Calculated results with some random noise added

| formula | case | functional | remark | result |
|---|---|---|---|---|
| hexagonal BN | C replacing B complexed with antisite N on the B sublattice | approximate HSE06 | the host may rearrange around N_B(-1) | binding energy Eb for C_B^0 + N_B^- ⇌ (C_B–N_B)^- (positive = bound) 0.87 eV |
| ferroelectric orthorhombic HfO2 | Mg replacing Hf complexed with Ta replacing Hf | approximate HSE06 | the host may rearrange around Mg_Hf–Ta_Hf(+2); a lower state of Mg_Hf–Ta_Hf(+2) may be missing; the host may rearrange around Mg_Hf(+1) | binding energy Eb for Mg_Hf^+ + Ta_Hf^+ ⇌ (Mg_Hf–Ta_Hf)^2+ (positive = bound) 0.96 eV |